Approximate values: calculated results with some random noise added.

The approximate HSE06 result for the barrier to migration in the [0 0 1] direction of interstitial Sb (Sbᵢ) diffusion in Si₃N₄ (P6₃/m, β-phase, q = -1) is about 0.0 eV.
According to approximate PBE0, the (0/−1) acceptor level above the valence band for a substitutional Al impurity at the Y site paired with a substitutional N impurity at the O site in C-type Y₂O₃ equals 3.43 eV.
Here the (+4/+3) transition level above the valence band for a substitutional Al impurity at the Si site paired with a substitutional N impurity at the O site in hafnon (HfSiO₄) (remark: Al_Si–N_O(+4) has rearranged away from the named sites) is given by approximate r2SCAN as 0.9 eV.
The predicted (−1/−2) double acceptor level below the conduction band for a substitutional F impurity at the O site paired with a substitutional Y impurity at the Al site in α-Al₂O₃ (R-3c) (remark: some electrons of F_O–Y_Al(-2) may be the host's own), using approximate HSE06, is about 0.67 eV.
